ML estimates for real and hypothetical materials (not simulated directly):

- Y2Ag3BiO6 [C2/m]: ML-r2SCAN shear modulus 25.3 GPa
- Sn2WO5 [C2/m]: ML-PBEsol shear modulus 13.7 GPa
- MnZnF₄ [P6mm, hexagonal]: ML-r²SCAN+U shear modulus 28.9 GPa
- CoNb₅ThHfY₂ [P6̄m2, hexagonal]: ML-r²SCAN+rVV10 shear modulus 32.9 GPa
- Mn₃NS [Pm3̄m, cubic]: ML-r2SCAN shear modulus 57 GPa
- NbBa₂O₃N [Cmcm, orthorhombic]: ML-r2SCAN shear modulus 56 GPa
- Sn₂AlAu₃ [I4̄, tetragonal]: ML-r2SCAN shear modulus 19.7 GPa
- Y₄Co₂Ge₈B₂Pd₅ [R3m, rhombohedral]: ML-r2SCAN shear modulus 53 GPa
- Zn₂Ag₂F₇ [Fd3̄m, cubic]: ML-r2SCAN shear modulus 26.5 GPa
- Fe₁₇Rb₁₃O₃₂ [R3, rhombohedral]: ML-r²SCAN+U shear modulus 21.5 GPa
- RuAs₃O₉ [P2₁/c, monoclinic]: ML-r2SCAN shear modulus 29.2 GPa
- VYHf₂Te₂ [P4mm, tetragonal]: ML-r²SCAN+D4 shear modulus 38.8 GPa
- ZnRuLa [Pnma, orthorhombic]: ML-r2SCAN shear modulus 23.7 GPa
- ordered GaGeTe₀.₅Se₀.₅ [R3m, rhombohedral]: ML-r2SCAN shear modulus 19.0 GPa
- Al₈Ni₆Mg [R3̄, rhombohedral]: ML-r2SCAN shear modulus 88 GPa
- NiZrGeSi₂ [P4mm, tetragonal]: ML-r2SCAN shear modulus 85 GPa